Ga15Al5Mn8 (space group No. 12) by ML-DFT-r2SCAN => interband imaginary permittivity ε″ at 5 eV 10.6